Estimates for ideal, clean interfaces

At the ML-estimated r2SCAN+rVV10 level, a film of cubic Li2Se(110) on tetragonal SrO2(001) shows a separation work of 0.39 J m⁻².